# Neural-network predictions for materials that may not exist (not simulated directly)

MgInHg<sub>3</sub>GeHSe<sub>4</sub> (P2<sub>1</sub>/c) was studied in ML-hybrid DFT (HSE06), where its predicted E<sub>g</sub> equals 0.64 eV.
Within ML-evGW0, Ga<sub>3</sub>SiAsTeSe<sub>2</sub> (P3m1) is found to have a predicted E<sub>g</sub> of 1.52 eV.
Within ML-hybrid DFT (HSE06), Cs<sub>3</sub>LaBi<sub>2</sub>S<sub>6</sub> (P6<sub>3</sub>mc) is found to have a predicted E<sub>g</sub> of 2.60 eV.
Ta9V2CoO29 (P21/c) was studied in ML-hybrid DFT (HSE06), where its predicted E<sub>g</sub> equals 2.90 eV.
Within ML-hybrid DFT (HSE06), InC<sub>2</sub>Ge (R3m) is found to have a predicted E<sub>g</sub> of 0.00 eV.
Within ML-hybrid DFT (HSE06), Li3Ca2PuO6 (Pc) is found to have a predicted E<sub>g</sub> of 3.22 eV.
Within ML-hybrid DFT (HSE06), Ag<sub>2</sub>HgSiTeSe<sub>3</sub> (P1) is found to have a predicted E<sub>g</sub> of 1.26 eV.
Mg<sub>2</sub>HfMo<sub>4</sub>N<sub>8</sub> (P2/m) was studied in ML-hybrid DFT (HSE06), where its predicted E<sub>g</sub> equals 0.65 eV.
Within ML-hybrid DFT (HSE06), CaNd2GeO6 (R-3) (remark: 4f levels left out) is found to have a predicted E<sub>g</sub> of 6.17 eV.
Within ML-hybrid DFT (HSE06), Fr<sub>3</sub>K<sub>3</sub>Sb<sub>2</sub>Te<sub>6</sub> (P2<sub>1</sub>3) is found to have a predicted E<sub>g</sub> of 2.32 eV.
CsZn2BTe4 (P3_221) was studied in ML-HSE06+D3, where its predicted E<sub>g</sub> equals 2.13 eV.
silver(I) bromide (P6<sub>2</sub>22) was studied in ML-HSE06+D3, where its predicted E<sub>g</sub> equals 2.01 eV.
Sc<sub>3</sub>Al<sub>2</sub>InN<sub>6</sub> (C2) was studied in ML-hybrid DFT (HSE06), where its predicted E<sub>g</sub> equals 3.46 eV.
Within ML-hybrid DFT (HSE06), K2Be2CrPAu (Cmcm) is found to have a predicted E<sub>g</sub> of 0.00 eV.
Within ML-hybrid DFT (HSE06), C21H14N2O3 (P21) is found to have a predicted E<sub>g</sub> of 3.10 eV.
Within ML-hybrid DFT (HSE06), Ba<sub>4</sub>Mn<sub>3</sub>Ag<sub>3</sub>RhAu<sub>5</sub> (Pmmn) is found to have a predicted E<sub>g</sub> of 0.00 eV.